# A fitted model's guesses for materials that may not exist

* Y2BiAgS5 [P63/mmc]: ML-DFT-r2SCAN phonon free energy F_ph(298 K) -29 meV/atom
* triclinic Rb3InI6O18 [#2]: ML-DFT-r2SCAN ionic permittivity 6
* triclinic FeSbS2F [#1]: ML-DD-r²SCANH with spin-orbit coupling excess of the smallest direct bandgap over the fundamental bandgap at the DD-r2SCANH level 0.08 eV
* a-SiBOxNy (Si:B = 57:43, O:N = 34:66): ML-r²SCAN+rVV10 (remark: a learned potential made the glass) average bond distance 1.61 Å
* hexagonal S3RhPt2Sn3 [#189]: ML-DFT-r2SCAN absorption cross section per unit volume of a small sphere in water from 700 to 1350 nm 5.4 μm²/μm³
* orthorhombic Bi2Cr6GdRb2CsO24 [#25]: ML-r²SCAN shifted to the HSE06 gap Abbe's number 15
* monoclinic Pd3Zn2O8 [#12], 300 K: ML-r²SCAN+U frequency at 50% cumulative lattice thermal conductivity 61 1/cm
* film of cubic praseodymium hexaboride (111) on hexagonal boron nitride (0001), coincidence cell 2: ML-r²SCAN+rVV10 with HSE06 band edges (remark: this method failed a lab check; 4f levels left out) Schottky barrier Φ_p 3.1 eV